To the reader: each result here is what a machine-learned model estimates the named functional would give, not a calculation or measurement. Some random noise has been added.

Surrogate HSE06 | monolayer MoS2 containing Ba at a site normally held by Mo and an extra Al atom on the monolayer as nearest neighbours | binding energy (separated minus paired, all defects neutral) | 2.2 eV
Within surrogate HSE06, the defect-pair binding energy (all species neutral, positive for attraction) for one Sb atom in place of a host Zn atom immediately neighbouring Se on the Te sublattice in zinc-blende ZnTe comes to about 0.7 eV.
Here the binding energy (cost of moving the two defects far apart, all species neutral) for a single Al interstitial as a nearest neighbour of a single Pd interstitial in zinc-blende GaP is given by surrogate HSE06 as about 1.2 eV.
The short answer is that the surrogate HSE06 neutral-state binding energy for substitutional Sn on the Zn site directly beside Sb occupying one S site in zinc-blende ZnS is about 3.61 eV.
In the case of Nb at an interstitial site with a single Bi atom replacing N as its nearest neighbour in wurtzite AlN, the neutral complex binding energy from surrogate HSE06 is about 1.70 eV.
Next is zinc-blende GaSb with the Zn interstitial sitting right next to one H atom in an interstitial position, where surrogate HSE06 puts the binding energy (separated minus paired, all defects neutral) at 1.7 eV.
[surrogate HSE06] The neutral binding energy (referenced to the two isolated neutral defects, positive if pairing is favoured) for interstitial Pt paired with Hf at an interstitial site at nearest-neighbour distance in ZrSiO4 (I41/amd) is 2.9 eV.
Property: pair binding energy (neutral charge states, negative if unbound); system: F on the O sublattice paired with the Ge-on-Si substitution at nearest-neighbour distance in zircon, ZrSiO4; surrogate HSE06 value: 1.0 eV.
Note on a vacancy on the C sublattice in the first coordination shell of the In-on-Si substitution in SiC (P63mc): binding energy (separated minus paired, all defects neutral) with surrogate HSE06 is 3.5 eV.
For the nearest-neighbour pair of the Na_i defect and the Pt_Mo substitutional defect in MoS2 (P63/mmc), the defect-pair binding energy (all species neutral, positive for attraction) at the surrogate HSE06 level of theory is 1.2 eV.
The neutral binding energy (referenced to the two isolated neutral defects, positive if pairing is favoured) that surrogate HSE06 assigns to the nearest-neighbour pair of a single Bi atom replacing Si and the Co_i defect in orthorhombic Si2N2O is about 2.6 eV.
With surrogate HSE06, the binding energy (neutral pair relative to its separate neutral parts, positive if bound) for the 1NN complex of vanadium occupying one Mo site with interstitial Cl in bulk 2H-MoS2 is about 0.0 eV.
When one Cr atom in an interstitial position immediately neighbouring one Zr atom in an interstitial position in HfO2 (P21/c) is treated with surrogate HSE06, the neutral complex binding energy is about 0.4 eV.
Going by surrogate HSE06, the pairing energy (isolated neutral defects minus neutral pair, positive if bound) for a pair of adjacent defects in Sc2O3 (Ia-3) comprising a vacancy on the O sublattice and Na on the Sc sublattice should be about 6.6 eV.
Modelling one N atom adsorbed on the sheet adjacent to an added Mo atom on top of the layer in monolayer MoSe2 with surrogate HSE06, one finds that the defect binding energy (pair and separate parts all uncharged, positive means bound) is about 2.23 eV.
